{"compound": "rhombohedral NaYS2(0001) on top of cubic Ge(100), lattice match 2", "method": "ML-r²SCAN+rVV10 with HSE06 band edges", "Ev(film) - Ev(substrate) [eV]": -1.67}
{"compound": "Sr4GaNbO8", "space_group": "P21/c", "method": "ML-DFT-HSE06", "high-frequency dielectric constant": 3.66}
{"compound": "Zr3Ni2RhZn3", "space_group": "P-62m", "method": "ML-DFT-r2SCAN", "E_form [eV per atom]": -0.51}
{"compound": "PtPdW", "space_group": "Ama2, orthorhombic", "system": "neutral vacancy on the palladium sublattice, μ_Pd at the Pd-rich limit", "method": "ML-DFT-r2SCAN", "formation energy E_f [eV]": 2.01}
{"compound": "GaAs1−xSbx (x = 0.875)/In0.875Al0.125As0.625Sb0.375 (substrate: GaAs(001))", "method": "ML-HSE06+SOC", "remark": "this method failed a lab check", "Ec(second layer) - Ec(first layer) [eV]": -0.53}
{"compound": "C30H39N3O7", "space_group": "P1, triclinic", "method": "ML-r²SCAN+rVV10", "predicted energy band gap [eV]": 3.08}
{"compound": "Tl(0001) bonded to Sc-terminated ScB2(11−21)", "method": "ML-r²SCAN+rVV10", "remark": "this method failed a lab check", "interfacial cleavage energy [J/m2]": 1.34}
{"compound": "LaGe/diamond(111)", "method": "ML-r²SCAN with HSE06 band edges", "remark": "this method failed a lab check", "Schottky barrier height for electrons [eV]": 3.95}